Machine-learning estimates, not calculations

Crystal  Functional  Remark  Work of separation [J/m²]
Cmcm HfGe₂ (010)/P6₁ In₂Se₃ (10-10) interface  ML-predicted r²SCAN+rVV10  this method failed a lab check: work of separation  1.3
Y (0001) on MoN (0001)  ML-predicted r²SCAN+rVV10  this method has passed no lab check, and failed one on pairs that react  4.5
TiN (001) on rutile-structured SiO₂ (100)  ML-predicted r²SCAN+rVV10  this method failed a lab check: a work of adhesion's change between two substrates  0.6
I4/mcm Mo2B(001) on Cmcm YGe(111)  ML-predicted r²SCAN+rVV10  -  3.5
I4/mmm CaO₂ (001)/P2₁/c TaON (100) interface  ML-predicted r²SCAN+rVV10  -  1
I-42d CuGaS₂ (110)/Pnma Ca₃AsN (100) interface  ML-predicted r²SCAN+rVV10  -  1.2
Pm-3n Mo₃Ge (100)/Fm-3m ThN (110) interface  ML-predicted r²SCAN+rVV10  -  3.2
Pm-3m LaPb₃ (110)/Fd-3m Ti₂C (110) interface  ML-predicted r²SCAN+rVV10  -  2.7